We take the ML-estimated band gap of Co2SWO7 to be 3.01 electron volts. We take the ML-estimated band gap of RbKO to be 2.32 electron volts. We take the ML-estimated band gap of the strontium cadmium selenide Sr₄CdSe₅ to be 2.77 electron volts. We take the ML-estimated band gap of K₇GeSe₅I to be 2.69 electron volts. We take the ML-estimated band gap of Cu₂Sn₀.₇Ge₀.₃TeSe₂ to be 0.78 electron volts. We take the ML-estimated band gap of RbNa5Se12 to be 1.38 electron volts. We take the ML-estimated band gap of the neodymium molybdenum nitride NdMoN₃ to be 2.00 electron volts. We take the ML-estimated band gap of the barium silver selenide BaAg₈Se₅ to be 0.60 electron volts.